Ca(111) on top of RbHoO2(0001)
functional: ML-r2SCAN+rVV10
shortest distance across: 3.89 Å

As7Ba2Cu7Nb3 (I4/mcm)
functional: ML-DFT (r2SCAN)
interband ε2 (1.5 eV): 14.3